# Machine-learning estimates for known or invented materials (not calculations)

ML-r²SCAN run on Ag4Ir3Mg6PtPu2 (space group P-3) finished: N(E_F) = 0.48 per eV per atom
ML-r²SCAN run on Al4YZn (space group Pmmn) finished: N(E_F) = 0.36 per eV per atom
ML-r²SCAN run on CrIrMnV (space group P3m1) finished: N(E_F) = 0.63 per eV per atom
ML-r²SCAN run on Y2Zr4Al3C3 (space group C2/c) finished: N(E_F) = 0.38 per eV per atom
ML-r²SCAN run on AgGaSr6 (space group I4/mmm) finished: N(E_F) = 0.8 per eV per atom
ML-r²SCAN run on Ag2La7Pd2Si5V6 (space group I4_122) finished: N(E_F) = 0.58 per eV per atom
ML-r²SCAN run on Al4BaGa8La6Si4 (space group R3) finished: N(E_F) = 0.36 per eV per atom
ML-r²SCAN run on ScTi2Zn2Co2N (space group F-43m) finished: N(E_F) = 0.33 per eV per atom